These calculated values have been blurred a little, so none is exact

Compound	Space group	System	Method	Remark	Result
ferroelectric orthorhombic HfO2	-	N_O-Si_Hf	approximate DFT-HSE06	N_O–Si_Hf(+4) has rearranged away from the named sites	E_b for (N_O-Si_Hf)^+4 formed from N_O^+3 + Si_Hf^+1 (positive if bound) 2.36 eV
Si	-	C_Si-S_Si	approximate DFT-HSE06	-	E_b for (C_Si-S_Si)^+1 formed from C_Si^0 + S_Si^+1 (positive if bound) 0.93 eV
α-quartz O2Si	P3221, no. 154	C_Si-S_O	approximate DFT-HSE06	C_Si–S_O can rearrange into a lower defect	E_b for neutral pair from neutral constituents (positive if bound) 0.99 eV
4H-CSi	-	S_C-S_C	approximate DFT-HSE06	-	E_b for (S_C-S_C)^+1 formed from S_C^0 + S_C^+1 (positive if bound) -0.21 eV